According to ML-DFT-r2SCAN, Li4MnH4 (I4/m) has a phonon-limited resistivity at 300 K of 32.5 μΩ cm.